Surrogate-model predictions

| formula | method | remark | work of separation [J/m²] |
|---|---|---|---|
| film of NiAl(110) on La2SiO5(100) | surrogate r2SCAN+rVV10 | this method failed a lab check: a work of adhesion's change between two substrates | 0.96 |
| hexagonal LiPd(10-10) on top of orthorhombic PtSi(101) | surrogate r2SCAN+rVV10 | - | 3.35 |
| Ba(110) on CaTiO3(001) (orthorhombic perovskite structure) | surrogate r2SCAN+rVV10 | this method failed a lab check: a work of adhesion's change between two substrates | 1.13 |
| Cmcm CaAg(001) on Fm-3m ThO2(111) | surrogate r2SCAN+rVV10 | this method failed a lab check: work of separation | 0.85 |